Estimates from a network trained on simulations for known or invented materials (not simulated directly):

ML-DFT-r2SCAN run on CaZr₆Zn (Immm, no. 71) finished: interband ε2 (2 eV) = 23
ML-DFT-r2SCAN run on MgCu₁₁ (P4/mmm, no. 123) finished: interband ε2 (2 eV) = 5.1
ML-DFT-r2SCAN run on SrYSc2 (P4mm) finished: interband ε2 (2 eV) = 14
ML-DFT-r2SCAN run on CoNi₉Rh₂ (P4/mmm, no. 123) finished: interband ε2 (2 eV) = 25
ML-DFT-r2SCAN run on LaRuBi (F4̄3m, no. 216) finished: interband ε2 (2 eV) = 14
ML-DFT-r2SCAN run on La3RuAl3Si2 (P-62m) finished: interband ε2 (2 eV) = 22
ML-DFT-r2SCAN run on Pd7Ga2O10 (P2/m) finished: interband ε2 (2 eV) = 9
ML-DFT-r2SCAN run on Y₂MgIn (Fm3̄m, no. 225) finished: interband ε2 (2 eV) = 23
ML-DFT-r2SCAN run on SrWMo₂Si (I4mm, no. 107) finished: interband ε2 (2 eV) = 20
ML-DFT-r2SCAN run on CaY₅Ga₄SnAu₅ (Cm, no. 8) finished: interband ε2 (2 eV) = 23
ML-DFT-r2SCAN run on Sc₆RaAs₂S₃ (C2/m, no. 12) finished: interband ε2 (2 eV) = 6.2
ML-DFT-r2SCAN run on Sr₅Mg₅Pd₄Pt (F4̄3m, no. 216) finished: interband ε2 (2 eV) = 10